Formula  Space group  Method  Remark  Highest zone-center phonon frequency [cm⁻¹]
Mg2SiS4  I-4  ML-r²SCANh  without LO-TO splitting  508
Tb2GaAlO6  P2_1/c  ML-HSE06 hybrid DFT  without LO-TO splitting  711
Sc2OSe2  Ibam  ML-r2SCAN meta-GGA  without LO-TO splitting  528
Mg14CoMnO16  P4/mmm  ML-r²SCAN+U  without LO-TO splitting  630
Sr4Nb2O9  P2_1/c  ML-r2SCAN meta-GGA  without LO-TO splitting  811
C12F8NiN10  C2/m  ML-r²SCAN+rVV10  without LO-TO splitting  2188
SrLaPSe  P3  ML-r²SCAN+rVV10  without LO-TO splitting  248
Mg7Fe2O9  C2/m  ML-r²SCAN+U  without LO-TO splitting  615
FeInF5  C2/c  ML-r²SCAN+U  without LO-TO splitting  573
RaLi3Y2H3Se7  Pnma  ML-r2SCAN meta-GGA  without LO-TO splitting  2097
MoO3  I4/m  ML-r²SCAN+U  without LO-TO splitting  1019
La2S2Se  I4/mmm  ML-r2SCAN meta-GGA  without LO-TO splitting  267
BaCe2MnS5  I4/mcm  ML-r²SCAN+rVV10  without LO-TO splitting  384
Y2VS4(AsS4)  I-4m2  ML-r2SCAN meta-GGA  without LO-TO splitting  494
FePaSnO6  P-31c  ML-r²SCAN+U  without LO-TO splitting  715
Rb2LiInP2  Ibam  ML-HSE06 hybrid DFT  without LO-TO splitting  339
K3BS3  C2/c  ML-r2SCAN meta-GGA  without LO-TO splitting  829
Na9CeSi4S12  C2  ML-r2SCAN meta-GGA  without LO-TO splitting  589
InGaSnMo3O14  C2/m  ML-r²SCAN+rVV10  without LO-TO splitting  992
Sr4TiCu3Se2O7  R-3  ML-r2SCAN meta-GGA  without LO-TO splitting  696
Ca4As2Se  Fd-3m  ML-HSEsol  without LO-TO splitting  253
Ag3NbSe3S  R3m  ML-r2SCAN meta-GGA  without LO-TO splitting  372
Sr2Ga6O11  P2/c  ML-r²SCAN+rVV10  without LO-TO splitting  821
BiMg2IrO8  Cmmm  ML-r2SCAN meta-GGA  without LO-TO splitting  769